amorphous Mg57Si43 oxynitride with 38% N
functional: ML-hybrid DFT (HSE06)
remark: a learned potential made the glass
estimated band gap including tail states: 3.91 eV